Values estimated by a neural network for possibly hypothetical materials (not simulated directly)

non-crystalline 65.8SiO2-19.5Sc2O3-14.8Ta2O5 (mol%) by an ML model of a learned potential → density (d) 3.85 g/cc